Estimates for ideal, clean interfaces

[surrogate r2SCAN+rVV10] Pm-3m LuMg(110) on Pm-3m TlCl(100) (remark: this method failed a lab check: work of separation): separation work = 0.6 J m⁻²